Machine-learning estimates, not calculations

ML-predicted HSE06 gives the In vacancy and the C_i defect on neighbouring sites in bixbyite In2O3 a complex binding energy with E_F at the conduction band's bottom of 4.73 eV. ML-predicted HSE06 gives substitutional W on the Hf sublattice next to a Mn_i interstitial in polar orthorhombic HfO2 a binding energy (positive if they attract) (W_Hf(+2) + Mn_i(+2) → W_Hf–Mn_i(+4)) of -0.29 eV. surrogate HSE06 gives an interstitial Co atom adjacent to an empty C lattice site in 4H-SiC (P63mc) a binding energy with pair and constituents neutral of 3.09 eV. ML-predicted HSE06 predicts that the Mg_Ge-F_i pair in SiGe, ordered as zinc blende (the real alloy is random) has a neutral binding energy of 1.79 eV. ML-HSE06 predicts that Y on the Si sublattice and one C atom in place of a host Si atom side by side in alpha-quartz SiO2 (P3221) has a fixed-charge binding energy (q = -1) of 1.08 eV. ML-estimated HSE06 predicts that the Ba_Si-Te_O pair in zircon, ZrSiO4 has a binding energy (positive if they attract) (Ba_Si(-2) + Te_O(0) → Ba_Si–Te_O(-2)) of 0.92 eV. ML-predicted HSE06 predicts that the La-on-Zr substitution with interstitial Cl as its nearest neighbour in monoclinic ZrO2 has a neutral complex dissociation energy of 2.37 eV. ML-estimated HSE06 gives Li on Al's site next to interstitial O in α-Al2O3 an energy gain upon Li_Al(-2) + O_i(0) → Li_Al–O_i(-2) of 0.63 eV. ML-predicted HSE06 gives a complex of a single Zn atom replacing Sc and an empty Sc lattice site at nearest-neighbour separation in bixbyite Sc2O3 an energy gain upon Zn_Sc(-1) + v_Sc(-3) → Zn_Sc–v_Sc(-4) of -0.48 eV. ML-estimated HSE06 predicts that Li on Ga's site next to Sn on Ga's site in zinc-blende GaAs has a neutral-state association energy of 1.64 eV. surrogate HSE06 gives the O_C-Se_C pair in diamond a binding energy (positive if they attract) (O_C(-1) + Se_C(0) → O_C–Se_C(-1)) of 5.28 eV. ML-HSE06 gives interstitial Co as a nearest neighbour of Mg substituting for Ga in alpha-GaN a E_B (neutral) of 3.84 eV.